Neural-network predictions for materials that may not exist:

We ran ML-HSE06 + spin-orbit coupling on the In$_{0.1875}$Ga$_{0.8125}$As$_{0.5625}$P$_{0.4375}$/AlGaAs (Al fraction 0.6875) heterojunction (substrate: GaAs(001)) (remark: this method failed a lab check) and found that its valence band offset of In$_{0.1875}$Ga$_{0.8125}$As$_{0.5625}$P$_{0.4375}$ with respect to Al$_{0.6875}$Ga$_{0.3125}$As is 0.22 eV.